Surrogate-model predictions

Compound	Space group	Case	Theory	Result
HfO2	Pca2_1	N interstitial paired with a Be-on-Hf substitution	estimated DFT-HSE06	binding energy (positive if they attract) (between neutral defects) 4.42 eV
4H-SiC	-	Na interstitial paired with an As-on-Si substitution	ML-estimated DFT-HSE06	binding energy (positive if they attract) (As_Si(+1) + Na_i(+1) + 2 e⁻ → As_Si–Na_i(0)) 0.35 eV